Output of a DFT surrogate for real and hypothetical materials (not simulated directly)

ML-r2SCAN+rVV10 gives P63/mmc Lu(10-11) on P-62m Pt2Ge(11-21) (remark: this method failed a lab check) a work of separation of 4.55 J/m².

ML-r2SCAN+rVV10 predicts that a film of Pmmn Cu3Ge(001) on I4/mmm Pt2Si(100) (remark: this method failed a lab check) has a work of separation of 2.58 J/m².

ML-r2SCAN+rVV10 predicts that a film of F-43m ZnSe(110) on P6_3mc AlN(10-10), lattice match 3 (remark: this method failed a lab check) has a work of separation of 1.00 J/m².

ML-r2SCAN+rVV10 predicts that a film of R-3c Ti2O3(0001) on Fm-3m BaSe(100) (remark: this method failed a lab check) has a work of separation of 1.10 J/m².

ML-r2SCAN+rVV10 gives a film of Cmc2_1 WP2(010) on P6_3/mmc CuAlO2(10-10) (remark: this method failed a lab check) a work of separation of 0.65 J/m².

ML-r2SCAN+rVV10 predicts that P4/mbm Ta3B2(110) on P-4m2 AlGaAs2(100) [zincblende (110)] (remark: this method failed a lab check) has a work of separation of 3.01 J/m².

ML-r2SCAN+rVV10 predicts that Pm-3m Ti3AlN(111) on Pm-3m HfIr3(111) (remark: this method failed a lab check) has a work of separation of 5.94 J/m².

ML-r2SCAN+rVV10 predicts that Pm-3m YbIn(100) on Pm-3m VIr3(100) (remark: this method failed a lab check) has a work of separation of 4.19 J/m².